According to ML-r²SCAN, a-Al2O3 with a Zn3Ba overlayer, with 2 interfacial O atoms per nm² (remark: a learned potential made the glass) has an unrelaxed interfacial separation energy per unit area of 1.87 J m-2. According to ML-r2SCAN+rVV10, TaRhTe4 in Pmn2_1, No. 31 has a predicted electronic band gap of 0.00 eV.